In place of calculations or measurements, all entries below give a machine-learned model's estimate of what the named method would yield. Some random noise has been added.

If you need the relaxed work of separation (cost per unit area of detaching the film, with the impurity on the more favourable face) for an interface holding N impurities at 8.8e14 cm⁻² between Mo(110) and Y2Si2O7(110) (thortveitite structure) (remark: not checked against measurements), ML-r2SCAN gives about 0.5 J/m2.
The table lists the ML-HSE06 pair binding energy for one Ti atom in place of a host Ga atom and an empty In lattice site side by side in In0.5Ga0.5As, with In and Ga in alternate (001) planes (the real alloy is mostly random) (remark: all defects neutral) as 0.5 eV.
Using ML-HSE06, we find that the cumulative binding energy for the vacancy-centred MgBiV cluster in germanium (remark: all defects neutral) is 3.7 eV.
The ML-HSE06 value of the vacancy-dopant cluster binding energy (amount by which the neutral cluster lies below all its isolated neutral parts) for a monovacancy with two Ge and one P substituted in its first shell in silicon is about 2.7 eV.
For reference, the ML-r2SCAN+rVV10 relaxed separation work (lower of the values for leaving the impurity on the film or on the substrate) for a layer of Rh(111) on a substrate of MoN(10-11) (δ-MoN structure) with 10.9 S atoms per square nanometre sandwiched between them (remark: this method has passed no lab check, and failed one on pairs that react) is 2.3 J/m2.
Method: ML-r2SCAN; property: interface segregation energy (referenced to the dopant inside the semiconductor, negative if the best interface site attracts it); structure: interstitial Mn at the amorphous Al0.7Ca0.3O1.35/SiGe3(001) interface (remark: an idealized interface; a learned potential made the glass); value: -0.48 eV.
The ML-r2SCAN number for the relaxed work of separation of Sn(100) deposited over F at an areal density of 3.5 nm^-2 on Ti-ended Mn5Si3-type Ti5Si3(0001) (remark: not checked against measurements) is about 1.3 J/m².
[ML-r2SCAN] The segregation energy (negative when the best interface site is more stable than a site inside the semiconductor) for interstitial Hf at the interface of Si(001) with an overlayer of Ir (remark: an idealized interface) is -3.92 eV.
The ML-HSE06 number for the defect binding energy (pair and separate parts all uncharged, positive means bound) of the nearest-neighbour pair of a substitutional Ta atom and one Cl atom in place of a host Si atom in silicon is about 2.52 eV.
We report the ML-r2SCAN dopant segregation energy for amorphous SiO2 on Ge(001) with Li at an interstitial site at the interface (remark: an idealized interface; a learned potential made the glass) as about -2.8 eV.
Our ML-HSE06 estimate of the neutral-pair binding energy for the first-neighbour pair formed by one Mg atom in place of a host Si atom and Cu at a site normally held by Ge in SiGe is 1.64 eV.
Our ML-HSE06 estimate of the pair dissociation energy (energy needed to split the neutral pair into isolated neutral defects) for SiGe (F-43m) containing the P-on-Si substitution and Nb occupying one Si site as nearest neighbours is 0.83 eV.
Method: ML-r2SCAN; property: best-site segregation energy; structure: an interstitial Ti atom placed at the amorphous ErLaO3-on-Si(001) interface (remark: an idealized interface; a learned potential made the glass); value: about -6.7 eV.
ML-HSE06 | the H_i defect bound to a vacancy whose nearest neighbours include one C in Si (Fd-3m) | interstitial detachment energy (cost of moving the added interstitial far from the cluster, all species neutral) | 3.16 eV
With ML-HSE06, the complex binding energy (sum of the two neutral formation energies minus that of the neutral pair) for a complex of interstitial F and an interstitial Ru atom at nearest-neighbour separation in bixbyite Y2O3 is 3.83 eV.
With exchange and correlation described by ML-HSE06, the binding energy (cost of moving the two defects far apart, all species neutral) for the nearest-neighbour pair of interstitial vanadium and Mn occupying one Si site in 3C-SiC is 3.3 eV.
